Machine-learning estimates.

Calculations on the (010) surface of LiZnBO3 (P21/c) with ML-r2SCAN yield a surface energy of 0.7 J/m².
With ML-HSE06 with spin–orbit coupling, we obtain for the junction between AlSb$_{0.375}$As$_{0.625}$ and Hg$_{0.125}$Cd$_{0.875}$S$_{0.4375}$Se$_{0.5625}$, pseudomorphic on InP(001) (remark: this method failed a lab check) a hole barrier from the first layer into the second of 0.9 eV.
With ML-r2SCAN+U, we obtain for TiRuO$_{4}$ (I4$_{1}$/a) a hole mass of 2.8 m_e.
With ML-r2SCAN+rVV10, we obtain for Pd$_{2}$TiO$_{6}$ (C2/m) (300 K) an isotopically pure lattice thermal conductivity of 33 W/(m K).
With ML-r2SCAN, we obtain for NbH$_{2}$ on a 4H-SiC(0001) substrate an interface energy of 1.3 J/m².
With ML-r2SCAN+U, we obtain for RbCoO$_{2}$ (Cmce) a hole mass of 7 m_e.
Calculations on the Ti$_{3}$Sb/ZrO$_{2}$ interface with ML-r2SCAN (remark: a learned potential made the glass; this method failed a lab check) yield an effective work function of 3.7 eV.
With ML-r2SCAN, we obtain for a dilute Ni solute in bcc Mo a heat of solution from its element of 0.9 eV.